Machine-learning estimates, not calculations

In (110) [I4/mmm]/Ti2N (110) [P42/mnm] junction | ML-predicted r2SCAN+rVV10 | ideal work of separation 3.2 J m-2
Rh (111) [Fm-3m]/TiSi2 (111) [Fddd] junction | ML-predicted r2SCAN+rVV10 | ideal work of separation 4.6 J m-2
FeNi3 (100) [Pm-3m]/ScAl3 (110) [Pm-3m] junction | ML-predicted r2SCAN+rVV10 | ideal work of separation 3.6 J m-2
La2O2Se (01-11) [P-3m1]/Ba2ZrO4 (001) [I4/mmm] junction | ML-predicted r2SCAN+rVV10 | ideal work of separation 0.9 J m-2
TiAl3 (101) [I4/mmm]/YTaO4 (010) [P2/c] junction | ML-predicted r2SCAN+rVV10 (remark: this method failed a lab check: work of separation) | ideal work of separation 1.4 J m-2
TaIr3 (100) [Pm-3m]/Sc2Si2O7 (110) [C2/m] junction | ML-predicted r2SCAN+rVV10 (remark: this method failed a lab check: work of separation) | ideal work of separation 1.8 J m-2
Sc5Ge3 (10-10) [P63/mcm]/SnO2 (100) [P42/mnm] junction | ML-predicted r2SCAN+rVV10 (remark: this method failed a lab check: work of separation) | ideal work of separation 5.1 J m-2
Pt2Te3 (0001) [R-3m]/As2Te3 (100) [C2/m] junction | ML-predicted r2SCAN+rVV10 (remark: this method failed a lab check: work of separation) | ideal work of separation 0.2 J m-2
Os (0001) on α-cristobalite-structured SiO2 (111) | ML-predicted r2SCAN+rVV10 (remark: this method failed a lab check: a work of adhesion's change between two substrates) | ideal work of separation 0.9 J m-2
ZnTiO3 (10-14) [R-3]/MgSc2S4 (110) [Fd-3m] junction | ML-predicted r2SCAN+rVV10 | ideal work of separation 1.3 J m-2
P42/mnm TaO2(100) on P42/mnm IrO2(100) | ML-predicted r2SCAN+rVV10 | ideal work of separation 2.8 J m-2
Pm-3m SrTl(110) on P6/mmm ThIr5(10-10) | ML-predicted r2SCAN+rVV10 | ideal work of separation 2.8 J m-2
Ir2P (111) [Fm-3m]/Nb4O5 (101) [P42/nmc] junction | ML-predicted r2SCAN+rVV10 | ideal work of separation 2.7 J m-2
NiAl (110) on 4H-structured SiC (10−10) | ML-predicted r2SCAN+rVV10 (remark: this method failed its lab check) | ideal work of separation 2.6 J m-2
YNiBi (110) [F-43m]/Li2AgSb (110) [F-43m] junction | ML-predicted r2SCAN+rVV10 | ideal work of separation 1.9 J m-2
Hf2N2S (01-11) [P-3m1]/Te (10-10) [P3121] junction | ML-predicted r2SCAN+rVV10 | ideal work of separation 0.5 J m-2
Fm-3m Cu(111) on Pnnm Zr2Se(010) | ML-predicted r2SCAN+rVV10 | ideal work of separation 2.8 J m-2
AlInN2 (010) [Pmc21] [wurtzite (10-10)]/CaZrO3 (100) [Pnma] junction | ML-predicted r2SCAN+rVV10 | ideal work of separation 1.9 J m-2
PtSn (10-11) [P63/mmc]/TiB2 (10-12) [P6/mmm] junction | ML-predicted r2SCAN+rVV10 | ideal work of separation 3.3 J m-2
P-3m1 TiSe2(0001) on P6/mmm ThIr5(0001) | ML-predicted r2SCAN+rVV10 | ideal work of separation 1.9 J m-2
Co (111) [Fm-3m]/ZnS (111)A [F-43m] junction | ML-predicted r2SCAN+rVV10 (remark: this method failed a lab check: work of separation) | ideal work of separation 1.5 J m-2
I4/mmm Sr2TiO4(001) on I41/a CaZnF4(001) | ML-predicted r2SCAN+rVV10 | ideal work of separation 1 J m-2
LaSn3 (100) [Pm-3m]/IrSi (101) [Pnma] junction | ML-predicted r2SCAN+rVV10 | ideal work of separation 2.3 J m-2
Pmmn TaNi3(100) on Pnma GeSe(100) | ML-predicted r2SCAN+rVV10 (remark: this method failed a lab check: work of separation) | ideal work of separation 2 J m-2
Sb(0001) on Al2O3(11−20) (corundum structure) | ML-predicted r2SCAN+rVV10 (remark: this method failed a lab check: a work of adhesion's change between two substrates) | ideal work of separation 0.3 J m-2
TmIn3 (100) [Pm-3m]/ZnSe2 (100) [Pa-3] junction | ML-predicted r2SCAN+rVV10 (remark: this method failed a lab check: work of separation) | ideal work of separation 2.2 J m-2
YNiSb (110) [F-43m]/P (010) [Cmce] junction | ML-predicted r2SCAN+rVV10 | ideal work of separation 1.2 J m-2
Sr(111) on Al2O3(100) (β-gallia structure) | ML-predicted r2SCAN+rVV10 (remark: this method failed a lab check: a work of adhesion's change between two substrates) | ideal work of separation 0.4 J m-2
LaRh (010) [Cmcm]/TiO2 (101) [P42/mnm] junction | ML-predicted r2SCAN+rVV10 (remark: this method failed a lab check: work of separation) | ideal work of separation 1.5 J m-2
BaZrO3 (100) [Pm-3m]/Ba2PbO4 (001) [I4/mmm] junction | ML-predicted r2SCAN+rVV10 | ideal work of separation 2.7 J m-2
CoSi2 (111) [Fm-3m]/InGaO3 (0001) [P63/mmc] junction | ML-predicted r2SCAN+rVV10 (remark: this method failed a lab check: work of separation) | ideal work of separation 1.8 J m-2
Cr (110) on IrSi (011) | ML-predicted r2SCAN+rVV10 (remark: this method has passed no lab check, and failed one on pairs that react) | ideal work of separation 3.6 J m-2